Surrogate-model predictions

monoclinic ZrO<sub>2</sub>, migration of the Si interstitial, +2 charge state / surrogate r2SCAN meta-GGA / migration barrier 2.56 eV
3C-SiC [F-43m], Cl on C's site next to a vacancy of Si / surrogate HSE06 hybrid DFT / pair binding energy for (Cl<sub>C</sub>–V<sub>Si</sub>) (q = +2) formed from Cl<sub>C</sub> (q = +3) + V<sub>Si</sub> (q = -1) (positive = bound) 4.39 eV
rhombohedral LaAlO<sub>3</sub>, Na replacing Al adjacent to Fe replacing La (Na<sub>Al</sub>–Fe<sub>La</sub>) / ML-predicted HSE06 hybrid DFT (remark: shallow levels aren't counted) / trap level E<sub>t</sub> − E<sub>v</sub> (3-/4-) 5.32 eV
C [Fd-3m], Au on C's site next to interstitial C / ML-HSE06 hybrid DFT / pair binding energy for (Au<sub>C</sub>–C<sub>i</sub>) (q = -1) formed from Au<sub>C</sub> (q = -1) + C<sub>i</sub> (q = 0) (positive = bound) 4.15 eV